compound & space group & functional & SOC-induced valence-band spin splitting [meV] \\
\hline
RbRh$_{5}$S$_{8}$ & C2/m, no. 12 & ML-r²SCAN with spin–orbit coupling & 0.00 \\
Ba$_{6}$Bi$_{2}$SbAs & P2$_{1}$/c, no. 14 & ML-r²SCAN with spin–orbit coupling & 0.00 \\
InBaClO6 & P312 & ML-r²SCAN with spin–orbit coupling & 6.56 \\
Ge2As2O7 & P-1 & ML-r²SCAN with spin–orbit coupling & 0.00 \\